Estimated by a model fitted to DFT

| Crystal | Case | Theory | Binding energy (positive if they attract) (between neutral defects) [eV] |
|---|---|---|---|
| diamond-cubic Ge | Mn substituting for Ge paired with Sb in place of one Ge atom | ML-estimated HSE06 | 0.81 |